Estimated by a model fitted to DFT

ErAs(100) (Fm$\bar{3}$m)/Ti$_3$InN(100) (Pm$\bar{3}$m) interface
functional: ML-estimated r2SCAN+rVV10
interface separation energy: 2.9 J/m^2

Li(100) (Im$\bar{3}$m)/TaGe$_2$(10$\bar{1}$0) (P6$_2$22) interface
functional: ML-estimated r2SCAN+rVV10
interface separation energy: 2.2 J/m^2